Learned estimates of DFT results for possibly hypothetical materials:

We ran ML-r2SCAN+U on BaMn(AsO₄)₂ (No. 12) (at 300 kelvin) and found that its median phonon lifetime (heat-carrying modes) is 1.6 ps.
We ran ML-r2SCAN meta-GGA on Sr₂Rh₆CuSi (No. 12) and found that its reflectance at 450 nm is 58 %.
We ran ML-r2SCAN meta-GGA on SrRh₂SbP (No. 107) and found that its interband contribution to ε2 at 2 eV is 13.
We ran ML-r2SCAN+rVV10 on Ba₃NiPIN₂ (No. 15) and found that its cohesive energy per atom with spin-orbit coupling (SOC) is 4.4 eV atom⁻¹.